# Learned estimates of DFT results for possibly hypothetical materials

With ML-r2SCAN+rVV10, we obtain for the triclinic HfZrO4 (001) [baddeleyite (001)]/cubic Si (100) interface (remark: this method failed a lab check) a separation work of 1.53 J m⁻².
With ML-r2SCAN+rVV10, we obtain for the orthorhombic W2C (010)/rhombohedral B (10-11) interface (remark: this method failed a lab check) a separation work of 4.80 J m⁻².
With ML-r2SCAN+rVV10, we obtain for the hexagonal V2GaC (0001)/W (110) (Im-3m) interface, lattice match 2 (remark: this method failed a lab check) a separation work of 6.03 J m⁻².
With ML-r2SCAN+rVV10, we obtain for the cubic Nb3Au (111)/monoclinic Cu2SiSe3 (010) interface (remark: this method failed a lab check) a separation work of 2.90 J m⁻².
Calculations on the tetragonal AgYTe2 (100)/tetragonal BiOF (001) interface with ML-r2SCAN+rVV10 (remark: this method failed a lab check) yield a separation work of 0.43 J m⁻².
Calculations on the cubic ZnS (110)/trigonal Ta2C (0001) interface with ML-r2SCAN+rVV10 (remark: this method failed a lab check) yield a separation work of 2.78 J m⁻².
With ML-r2SCAN+rVV10, we obtain for the cubic Na2O (110)/cubic CaO (100) interface (remark: this method failed a lab check) a separation work of 0.64 J m⁻².
With ML-r2SCAN+rVV10, we obtain for the rhombohedral MoS2 (0001)/orthorhombic GeSe (100) interface (remark: this method failed a lab check) a separation work of 0.34 J m⁻².
With ML-r2SCAN+rVV10, we obtain for the rhombohedral Bi (0001)/tetragonal TaRu (111) interface (remark: this method failed a lab check) a separation work of 2.45 J m⁻².
Calculations on the hexagonal BaAg5 (11-21)/orthorhombic W2C (010) interface with ML-r2SCAN+rVV10 (remark: this method failed a lab check) yield a separation work of 2.70 J m⁻².
Calculations on P-6m2 MoP(10-10) on P21/c LaVO4(010) with ML-r2SCAN+rVV10 (remark: this method failed a lab check) yield a separation work of 0.56 J m⁻².
Calculations on the tetragonal AgGaS2 (110)/trigonal Se (10-10) interface with ML-r2SCAN+rVV10 (remark: this method failed a lab check) yield a separation work of 0.27 J m⁻².